{"formula": "Zn", "sg": "P63/mmc", "case": "dilute Mn solute", "xc": "ML-r²SCAN", "impurity solution energy relative to its pure element [eV]": 0.14}
{"formula": "orthorhombic Tb3CrSe6", "sg": "Pnnm", "xc": "ML-r2SCANh", "static relative permittivity": 18.9}